Surrogate-model predictions for real and hypothetical materials (not calculations):

| Crystal | Symmetry | System | Theory | Result |
|---|---|---|---|---|
| LuFe2Co3 | P-62m | (11-21) surface | an ML model of the study of adsorption in HSE06 (starting from r²SCAN's structures) | HSE06 adsorption energy of H -0.89 eV |
| Cs₂Cu₃InTe₄ | Imm2, #44 | - | ML-r²SCAN | electronic part of the relative permittivity at the r²SCAN level 7.74 |